Estimates for ideal, clean interfaces

compound	method	work of separation [J/m²]
cubic Au(111) covered by cubic ScNi$_2$(100)	surrogate r2SCAN+rVV10	3.3